(11-21)-oriented YbMg2Bi2 surface (P-3m1, No. 164) by ML-RPBE → H adsorption energy (RPBE) -0.30 eV